The numbers that follow are not calculations or measurements: all are machine-learned estimates of what the specified method would give. Some random noise has been added.

ML-estimated HSE06 | a defect pair of a Pd interstitial and a Li interstitial (Pdᵢ–Liᵢ) in alpha-alumina | E_b for neutral pair from neutral constituents (positive means attraction) | 1.4 eV
With exchange and correlation described by ML-estimated HSE06, the E_bind (isolated defects minus complex) for neutral defects for F_As-Ti_i in GaAs is 1.6 eV.
In the ML-estimated HSE06 description of a single boron atom replacing Mo adjacent to a single vanadium adatom in 1L MoS$_{2}$, the binding energy (drop in energy from two distant neutral defects to one neutral pair) is 4.53 eV.
Next is Mg_Ga-Sc_i in zinc blende GaSb (F-43m, #216), where ML-estimated HSE06 puts the binding energy (neutral defects, energy cost of separating the pair) at 1.4 eV.
When As on O's site next to interstitial Mn in monoclinic ZrO2 (P21/c) is treated with ML-estimated HSE06, the binding energy of the complex (neutral defects, energy cost of separating the pair) is 2.9 eV.
This section concerns a defect pair of Al in an interstitial position and a missing O atom (Alᵢ–V_O) in HfO₄Zr (Pc, atomically ordered alloy), whose binding energy (positive if they attract) (between neutral defects) in ML-estimated HSE06 is 0.1 eV.
The entry for Mn incorporated on the B sublattice complexed with a vacancy on the B sublattice in h-boron nitride (P6₃/mmc, no. 194) records the ML-estimated HSE06 binding energy (neutral defects, energy cost of separating the pair) as about 3.3 eV.
